# Neural-network predictions for possibly hypothetical materials

Compound  Space group  Theory  Estimated band gap [eV]
monoclinic In₂Cu₂HfSe₄  No. 12  ML-DFT-HSE06  0.54
orthorhombic Ga₂S₃  No. 21  ML-DFT-HSE06  2.87
cubic KTlCu₂F₆  No. 225  ML-DFT-HSE06  0.74
CaGe(GaO3)2  R-3c  ML-DFT-HSE06  4.96
orthorhombic La₄O₄S₃  No. 38  ML-G0W0 with spin-orbit coupling  3.82
monoclinic ordered Na₂Cd₃SiSe₅.₅S₀.₅  No. 13  ML-DFT-HSE06  2.26
Ag3TlI6  P21  ML-DFT-HSE06  1.36
C6H14N4O4S  C2/c  ML-G0W0 with spin-orbit coupling  7.04
cubic MgHf₄S₈  No. 216  ML-DFT-HSE06  0.00
CrNbSe4  P2/m  ML-DFT-HSE06  0.00
orthorhombic Sr₂SbTe  No. 63  ML-DFT-HSE06  0.03
Ca2Ge2As  P4/mbm  ML-DFT-HSE06  0.00